BiMg2SbO6 [R3]
functional: ML-r2SCAN
highest longitudinal piezoelectric constant e: 0.58 C/m²

Al3As10In3Mn6 [P-43m, No. 215]
functional: ML-r²SCAN+rVV10
splitting of the top two valence bands: 0.001 eV

RbNaSe5 [Cm]
functional: ML-r²SCAN+rVV10
electron density-of-states effective mass: 1.21 m₀

Bi8Hf16PdRh3 [I4/mcm, No. 140]
functional: ML-r2SCAN
wavelength of the reflectance dip: 458 nm

Tm2IrGa3 [Cm]
functional: ML-r2SCAN
modulus of elasticity in tension: 122 GPa

AuNiSi4Sm2 [Amm2, No. 38]
functional: ML-r2SCAN
mean imaginary part of the interband dielectric function from 800 to 2500 nm: 33.0

P4WY [Pbam, No. 55]
functional: ML-r2SCAN
V/N: 17.8 Å³/atom

Ca2IrAu [P4/mmm]
functional: ML-r2SCAN
imaginary part of the dielectric constant due to interband transitions at 2 eV: 13.0

Cu19Pd36SiYYb3 [I4mm, No. 107]
functional: ML-r2SCAN
estimated energy gap including spin-orbit interaction: 0.00 eV

YCoGa2Al4 [Pbam], (100) surface
functional: ML-r2SCAN
isotropic surface stress f (tensile positive): 1.65 N/m

AuCd2Rh [P4/mmm, No. 123]
functional: ML-r²SCAN+rVV10
modulus of elasticity in tension: 119 GPa

Cd2Ni6PS [R-3m, No. 166]
functional: ML-r2SCAN
quasi-static Q_LSPR (−ε1/ε2) at 633 nm: 0.15